Surrogate-model predictions

surrogate hybrid DFT (HSE06) gives a nearest-neighbor Va_C–Co_i pair in 4H-carborundum a binding energy (positive if they attract) (v_C(-1) + Co_i(0) → v_C–Co_i(-1)) of 3.33 eV.
ML-estimated hybrid DFT (HSE06) predicts that a nearest-neighbor Mn_Hf–Sc_Hf pair in monoclinic hafnium dioxide has a binding energy (positive if they attract) (Mn_Hf(+1) + Sc_Hf(-1) → Mn_Hf–Sc_Hf(0)) of 0.38 eV.